* Ca₆HfO₈ (space group Fm3̄m), Cr_Hf: ML-r2SCAN with HSE06 band edges (remark: further charges may be stable) transition level above valence band (+1/0) 1.8 eV
* Ga₂Te₅(100)/MgCu₂(100) interface: ML-r2SCAN+rVV10 (remark: this method failed a lab check) work of separation 1.6 J/m²
* KC₄O₃SF₉ (space group P1̄): ML-r2SCAN+rVV10 (remark: without LO-TO splitting) highest zone-center phonon 1462 cm⁻¹
* C₃H₅BrO₃ (space group P2₁/c): ML-r2SCAN+rVV10 shear modulus 7 GPa